Estimates for ideal, clean interfaces

{"formula": "Pm-3m YZn(100)/Pm-3m Ca3BiN(110) junction", "xc": "ML-estimated r2SCAN+rVV10", "remark": "this method failed a lab check: work of separation", "ideal work of separation (W_sep) [J/m2]": 1.3}
{"formula": "P21/c Pt5Se4(001)/I4/mmm TaNi2(001) junction", "xc": "ML-estimated r2SCAN+rVV10", "ideal work of separation (W_sep) [J/m2]": 2.6}
{"formula": "Fm-3m tantalum nitride (100)/Pm-3m YbHg(110) junction", "xc": "ML-estimated r2SCAN+rVV10", "ideal work of separation (W_sep) [J/m2]": 1.8}
{"formula": "P63/mmc MnAs(10-10) on Cmcm HfGe2(001)", "xc": "ML-estimated r2SCAN+rVV10", "ideal work of separation (W_sep) [J/m2]": 1.5}
{"formula": "Pm-3m SrTl(111) on Fm-3m Cu(100)", "xc": "ML-estimated r2SCAN+rVV10", "ideal work of separation (W_sep) [J/m2]": 1.9}
{"formula": "Co(0001) on PdSi(111) (MnP structure)", "xc": "ML-estimated r2SCAN+rVV10", "remark": "this method has passed no lab check, and failed one on pairs that react", "separation work [J/m2]": 3.4}
{"formula": "Pm-3m NbRh3(110) on P-3m1 Co2AlSi2(01-11)", "xc": "ML-estimated r2SCAN+rVV10", "ideal work of separation (W_sep) [J/m2]": 4.6}
{"formula": "R-3m RbErO2(10-14) on P63mc MgTe(10-10)", "xc": "ML-estimated r2SCAN+rVV10", "ideal work of separation (W_sep) [J/m2]": 0.8}
{"formula": "Pnma platinum silicide (101)/R-3m KErTe2(10-14) junction", "xc": "ML-estimated r2SCAN+rVV10", "remark": "this method failed a lab check: work of separation", "ideal work of separation (W_sep) [J/m2]": 1}
{"formula": "Pm-3m ScPd3(111) on Fm-3m Al(100)", "xc": "ML-estimated r2SCAN+rVV10", "ideal work of separation (W_sep) [J/m2]": 3.5}
{"formula": "Fm-3m indium monotelluride (100)/P212121 BeO2H2(001) junction", "xc": "ML-estimated r2SCAN+rVV10", "remark": "this method failed a lab check: work of separation", "ideal work of separation (W_sep) [J/m2]": 0.4}
{"formula": "C2/m arsenic telluride (100)/P-3m1 AgScSe2(0001) junction", "xc": "ML-estimated r2SCAN+rVV10", "ideal work of separation (W_sep) [J/m2]": 0.6}